| formula | space group | method | remark | result |
|---|---|---|---|---|
| YRh in contact with AlGaN2 (000-1) | - | ML-r²SCAN with HSE06 band edges | this method failed a lab check | φBn 1.94 eV |
| Pm-3m PrMg(100) on I-4 ZnGa2S4(100) | - | ML-r²SCAN+rVV10 with HSE06 band edges | this method failed a lab check; 4f levels left out | φBn 0.96 eV |
| Hf0.48Sr0.2La0.19Ba0.13O1.575 glass | - | ML-r²SCAN+rVV10 | a learned potential made the glass | elastic modulus (E) 84 GPa |
| amorphous Si43Al34B17P6 oxide | - | ML-r²SCAN+rVV10 | a learned potential made the glass | volumetric mass density 2.33 g/cm3 |
| La2Sc5Al4Si12Sn | P321 | ML-r2SCAN | - | predicted band gap 0.00 eV |
| largely disordered BaW on amorphous ZrO2 | - | ML-r2SCAN | a learned potential made the glass; this method failed a lab check | effective work function 3.47 eV |
| amorphous Y41As39Al20 oxide | - | ML-r2SCAN | a learned potential made the glass | ΔEf -2.94 eV atom⁻¹ |
| ScCrSi2 | Immm | ML-r2SCAN | - | predicted band gap 0.00 eV |
| As | P3121 | ML-r²SCAN+rVV10 | - | effective mass (holes) 0.54 m0 |
| I-42d CrAlS2 (110) contacted by Fm-3m Pt (110) | - | ML-r²SCAN+rVV10 with HSE06 band edges | this method failed a lab check | φBn 0.94 eV |
| amorphous S17As11In13Se59 | - | ML-r²SCAN+rVV10 | a learned potential made the glass | volumetric mass density 4.40 g/cm3 |
| Ba5Mn2B6 | R-3m | ML-r2SCAN | - | unscreened plasma frequency 1.69 eV |